TiLaN2 [R-3m, No. 166]
functional: ML-GGA-PBEsol
G: 113 GPa

amorphous Al2O3–La2O3–ZrO2 (49.2 mol% Al2O3, 17.5 mol% La2O3, 33.3 mol% ZrO2)
functional: ML-r2SCAN meta-GGA
remark: a learned potential made the glass
static dielectric constant ε0: 15.2

Ga3Sc2Y3O12 [Ia-3d, No. 230]
functional: ML-r2SCAN meta-GGA
electron effective mass: 0.48 m₀

Cd3Cr2WO9 [P63/mmc]
functional: ML-r²SCAN+U and PBEsol+U
high-frequency dielectric constant ε∞: 6.58

BP [F-43m, No. 216], O-on-P substitution
functional: ML-r²SCAN with HSE06 band edges
remark: further charges may be stable
ε(0/-) − Ev: 1.86 eV

interface between Ni(111) and ZnWO4(010) (wolframite structure)
functional: ML-r²SCAN+rVV10 with HSE06 band edges
barrier height ΦBn: 0.63 eV

amorphous Ge23Si71As6 (at.%)
functional: ML-r²SCAN+D3
remark: a learned potential made the glass
predicted energy gap excluding band tails: 1.69 eV

Ru5MoB4 [P4/mmm, No. 123]
functional: ML-r2SCAN meta-GGA
G: 159 GPa